Rough figures, taken from calculations and perturbed at random

β-Si3N4 [P63/m], C on Si's site next to C on Si's site | approximate HSE06 | binding energy (positive if they attract) (C_Si(0) + C_Si(+1) → C_Si–C_Si(+1)): 1.06 eV